Values estimated by a neural network for real and hypothetical materials.

crystal	space group	theory	result
Sm$_{4}$AsSeS$_{2}$	Cmcm	ML-r2SCAN	plasmonic quality factor −ε$_{1}$/ε$_{2}$ at 633 nm 0.38
CeF7Rb3	Cm, no. 8	ML-HSE06	estimated band gap with SOC 4.95 eV
WRh$_{6}$Sb (tungsten rhodium antimonide)	P4/mmm	ML-r2SCAN	reflectance (λ = 633 nm) 66.0 %
LiBaP3O6N3H3	C2/m	ML-r2SCAN	polaron-renormalized electron effective mass 0.99 mₑ